Surrogate-model predictions for possibly hypothetical materials (not calculations)

1. ZnNi in Cmcm, (112) surface: ML-r2SCAN meta-GGA work function 4.63 eV
2. 1L ZrS3 in contact with PdBi2: ML-r2SCAN+rVV10 unrelaxed work of adhesion 0.36 J/m²
3. C4O12V2Zn in P1, no. 1: ML-r2SCAN+U hole effective mass 11.9 m0
4. In(101) in contact with quartz-structured GeO2(0001): ML-r2SCAN+rVV10 with HSE06 band edges n-type barrier height 0.19 eV
5. Tl2PbPaSe4 in P2/m: ML-r2SCAN+rVV10 predicted band gap Eg 0.45 eV
6. B12Ni2Sc5(116) slab in Immm, no. 71: ML-r2SCAN meta-GGA surface formation energy 2.38 J/m²
7. O6PdSrTe in P312, no. 149: ML-r2SCAN meta-GGA bulk modulus B0 107 GPa
8. Cr3FeS6 in P-31c, no. 163: ML-r2SCAN meta-GGA heat of formation -0.88 eV atom⁻¹
9. Cd8STe7 in F-43m, no. 216: ML-r2SCAN meta-GGA predicted band gap Eg 0.95 eV
10. amorphous La82Sb18 oxynitride with 20% N: ML-HSE06 hybrid DFT (remark: a learned potential made the glass) predicted electronic gap counting tail states 3.42 eV
11. Cu2H24N14O18 in P-1, no. 2: ML-r2SCAN+rVV10 rigidity modulus 9.2 GPa
12. WS2(0001) with a SiSe2(010) overlayer: ML-r2SCAN+rVV10 (remark: this method failed a lab check) separation work 0.22 J/m²
13. IrRe/amorphous SiO2: ML-r2SCAN meta-GGA (remark: a learned potential made the glass) unrelaxed W_sep 0.83 J/m²
14. AgHgAlS3 in I-42d: ML-r2SCAN meta-GGA (remark: without LO-TO splitting) maximum zone-center phonon frequency (no LO-TO splitting) 447 cm-1
15. Sb3Ta/amorphous ZrO2: ML-r2SCAN meta-GGA (remark: a learned potential made the glass; this method failed a lab check) WF_eff 4.58 eV
16. AsF8H2Tl in Pm, no. 6: ML-rev-vdW-DF2 predicted band gap Eg 4.51 eV
17. RuSi(100) with a Ti5Si4(101) overlayer: ML-r2SCAN+rVV10 (remark: this method failed a lab check) separation work 4.02 J/m²
18. 1L PtS2 in contact with Os(10-10): ML-r2SCAN+rVV10 with HSE06 band edges (remark: this method failed a lab check) n-type barrier height 1.52 eV
19. crystalline TaN on amorphous SiO2: ML-r2SCAN meta-GGA (remark: a learned potential made the glass; this method failed a lab check) WF_eff 4.78 eV
20. InAs/In0.625Al0.375As on InP(001): ML-HSE06 + spin-orbit coupling (remark: this method failed a lab check) conduction band discontinuity ΔEc (positive if higher in In0.625Al0.375As) 0.53 eV
21. AsBrMg2 in I-42d, no. 122: ML-HSE06 hybrid DFT predicted band gap Eg 2.57 eV
22. F6Ge2H6InNNd in P1, no. 1: ML-r2SCAN+rVV10 rigidity modulus 12.3 GPa
23. Ca2LaO6Ta in C2/m, no. 12: ML-HSE06 hybrid DFT εs 33.2
24. dilead trioxide in R-3, no. 148, vacancy on the O sublattice: ML-r2SCAN+rVV10 with HSE06 band edges (remark: further charges may be stable) (0/+1) thermodynamic transition level above the valence band edge 0.87 eV
25. CaNiO3 in C2/m, no. 12: ML-r2SCAN+U+rVV10 rigidity modulus 61 GPa
26. PbSb2O6(10-11) on MnF2(100): ML-r2SCAN+rVV10 with HSE06 band edges valence band discontinuity ΔEv (positive if higher in PbSb2O6) -0.38 eV
27. SnOs/amorphous Al2O3: ML-r2SCAN meta-GGA (remark: a learned potential made the glass) unrelaxed W_sep 0.35 J/m²
28. BiLuO3/LaAl0.5Sc0.5O3 on SrTiO3(001): an ML model of a dielectric-dependent hybrid + spin-orbit coupling (remark: this method failed a lab check) valence band discontinuity ΔEv (positive if higher in BiLuO3) 1.23 eV
29. junction between β-(AlxGa1−x)2O3 (x = 0.25) and β-AlInxGa1−xO3 (x = 0.5) on a (010) β-Al0.5In0.25Ga1.25O3 substrate: an ML model of a dielectric-dependent hybrid + spin-orbit coupling (remark: this method failed a lab check) conduction band discontinuity ΔEc (positive if higher in β-AlIn0.5Ga0.5O3) -0.40 eV
30. Ag2Br6Sn in P-31m, no. 162: ML-r2SCAN+rVV10 bulk modulus B0 23.3 GPa
31. amorphous Si51La49 oxynitride with 33% N: ML-r2SCAN meta-GGA (remark: a learned potential made the glass) formation energy -2.69 eV atom⁻¹
32. 1L GeSe in contact with TiTe2: ML-r2SCAN+rVV10 with HSE06 band edges (remark: this method failed a lab check) n-type barrier height 1.62 eV